# Estimates from a network trained on simulations (not first-principles results)

| Crystal | Method | Remark | Mass density [g/cc] |
|---|---|---|---|
| non-crystalline Se-Sb-As-S (18 at.% Sb, 9 at.% As and 9 at.% S, balance Se) | ML-r2SCAN+rVV10 | a learned potential made the glass | 4.6 |